Estimated by a model fitted to DFT

Crystal & Space group & System & Theory & Remark & Result \\
\hline
monoclinic HfO2 & - & Ni at an interstitial site immediately neighbouring the N-on-O substitution & ML-HSE06 & shallow levels aren't counted & thermodynamic +1/0 level above the valence band 2.86 eV \\
4H-SiC & - & K interstitial and an interstitial Cl atom on neighbouring sites & ML-predicted HSE06 & shallow levels aren't counted & +2/0 charge-state transition energy above the VBM 1.94 eV \\
m-ZrO2 & - & Ag on Zr's site next to Sc on Zr's site & ML-HSE06 & shallow levels aren't counted & (-1/-2) level measured from the valence band maximum 1.28 eV \\
α-Al2O3 & - & substitutional La on the Al sublattice next to S replacing an O atom & estimated HSE06 & - & binding energy (positive if they attract) (Fermi level at the conduction band's bottom) 0.35 eV \\
α-quartz SiO2 & P3221 & Al on Si's site next to a vacancy of Si & ML-predicted HSE06 & shallow levels aren't counted & thermodynamic -3/-4 level above the valence band 6.11 eV \\